Surrogate-model predictions

crystal & space group & system & method & result \\
\hline
ZrSiO4 & - & +4 state of C in interstitial configuration, zircon-type & ML-estimated r2SCAN & activation energy for migration 1.85 eV \\
SiC & P63mc & Mn_Si bound to a nearest-neighbour Si vacancy carrying total charge +2, 4H & ML-estimated HSE06 & long-range migration barrier 5.32 eV \\